Machine-learning estimates, not calculations

| Crystal | Method | Remark | W_sep [J m-2] |
|---|---|---|---|
| FeRh(100)/SiS2(110) junction | ML-r²SCAN+rVV10 | this method failed a lab check: work of separation | 1.11 |
| InTe(100)/NaTmS2(10-14) junction | ML-r²SCAN+rVV10 | this method failed a lab check: work of separation | 0.5 |